Values estimated by a neural network for known or invented materials (not first-principles results)

| compound | symmetry | case | functional | remark | result |
|---|---|---|---|---|---|
| NaLi₃V₄O₁₂ | C2, no. 5 | - | ML-r2SCAN | - | electron effective mass 10 electron masses |
| amorphous Ti45Te36Bi19 oxide | - | - | ML-r2SCAN | a learned potential made the glass | static dielectric constant 26 |
| rhombohedral Bi₂Te₃ (0001)/trigonal Se (101̄0) | - | - | ML-r2SCAN+rVV10 | this method failed a lab check | work of separation 0.2 J/m² |
| In₅O₂F₁₁ | Cm, no. 8 | - | ML-r2SCAN | - | bulk modulus 97 GPa |
| Mg3In2Se6 | R3 | (0001) surface, from the bulk band edges | ML-r2SCAN+rVV10 | - | ionization energy 6.0 eV |
| Fe3RhO6 | Cm | - | ML-r2SCAN+U+rVV10 | - | shear modulus 59 GPa |
| Li₂Rh₂Zn₂B | I4/mmm, no. 139 | (103) slab | ML-RPBE | - | adsorption energy of C by RPBE 2.6 eV |
| Nd3SbTe3Au2 | P2/m | (001) surface | ML-r2SCAN+rVV10 | - | work function 4.8 eV |
| Zn2Sn3S8 | C2/m | (20-1) surface | ML-r2SCAN+rVV10 | - | ionization energy 6.5 eV |
| Ba₃Ca₃In₂Ga₂P₈ | Cm, no. 8 | (101̄) slab | ML-r2SCAN+rVV10 | - | ionization energy 3.7 eV |
| PdN₂Se₂ | C2/m, no. 12 | - | ML-HSE06 | - | predicted band gap 1.2 eV |
| GaIn₂P₃ | Cc, no. 9 | - | ML-evGW0 | - | predicted band gap 1.8 eV |